Neural-network predictions for possibly hypothetical materials.

[ML-r²SCAN+U] rhombohedral FeV(BO₃)₂ (R32, rhombohedral): CBM effective mass = 12 m0